Rough figures, taken from calculations and perturbed at random

approximate HSE06 gives a nearest-neighbor pair of a N atom occupying an O site and Ga replacing a Si atom in α-quartz SiO2 (remark: the host may rearrange around Ga_Si–N_O(+3); Ga_Si–N_O(+3) may not be converged) a transition level below conduction band (+3/+1) of 6.29 eV.

approximate HSE06 predicts that the Ba_Hf-La_Hf complex in monoclinic HfO2 (P21/c) (remark: the host may rearrange around Ba_Hf–La_Hf(-1)) has a CBM-referenced depth of ε(-1/-3) of 3.59 eV.